# Estimates from a network trained on simulations for possibly hypothetical materials (not first-principles results)

With ML-r2SCAN shifted to the HSE06 gap, we obtain for Cs2KLi2ReO6 (C2/m) an estimated onset above band gap of 0.241 eV.
Calculations on Ba3Sc3In2P6O25 (Cm) with ML-r²SCAN yield a cohesive energy of 5.89 eV/atom.